Approximate values from a learned model for materials that may not exist

## Sc4Ge3 (No. 139)
ML-DFT-r2SCAN results
electrical resistivity at 300 K: 85 micro-ohm cm

## OsRh2Ir3 (Cmmm)
ML-PBEsol + spin-orbit coupling results
electrical resistivity at 300 K: 9.1 micro-ohm cm